Ga6Mg2KAs7Se2 in R3m
functional: ML-hybrid DFT (HSE06)
predicted E_gap: 0.99 eV